# Values estimated by a neural network for known or invented materials

ML-DFT-r2SCAN gives Bi<sub>2</sub>Ge<sub>2</sub>O<sub>7</sub>(010) surface in No. 14 (from the bulk band edges) an electron affinity of 3.07 eV.
ML-DFT-r2SCAN gives Al<sub>2</sub>O<sub>4</sub>Sn in No. 40 a vibrational free energy (100 K) of 77.0 meV/atom.
ML-DFT-r2SCAN gives Sr2ScIrC2O2 in P-4m2 a daylight through a 10 nm film of 55.2 %.
ML-r2SCAN+U predicts that AgCoF<sub>6</sub>Sn in No. 149 has an estimated gap slope with log volume of 4.00 eV.
ML-r2SCAN+rVV10 predicts that Y3RhTe in P21/m has an absorption of a small sphere in water (700 to 1350 nm) of 7.90 μm²/μm³.
ML-r2SCAN, against HSE06's band edges gives a H interstitial in monoclinic calcium gallate a defect's deepest level, from the nearer band edge of 0.78 eV.
ML-r2SCAN+rVV10 predicts that amorphous Si<sub>84</sub>C<sub>16</sub> (2.414 g/cm3) (remark: a learned potential made the glass; the potential biases the coordination) has a mean coordination of 3.9.
ML-DFT-r2SCAN predicts that CePdRh<sub>2</sub> in No. 225 has a volume of 16.9 Å³/atom.
ML-DFT-r2SCAN gives Ni<sub>5</sub>Pt<sub>3</sub>Rh<sub>27</sub> in No. 174 a spin polarisation at Fermi level of -7 %.
ML-r2SCAN+rVV10 with HSE06 band edges predicts that the Ag(111) (Fm-3m)/RuAl<sub>2</sub>(111) (Fddd) contact (remark: this method failed a lab check) has a hole barrier of -0.29 eV.
ML-DFT-r2SCAN gives Nd3UO6Br3 in Pmn21 a hole Frohlich coupling of 4.0.
ML-r2SCAN+rVV10 predicts that As<sub>2</sub>Cs<sub>2</sub>InLi in No. 64 (at 300 K) has a frequency below which heat is carried (50%) of 30.1 cm-1.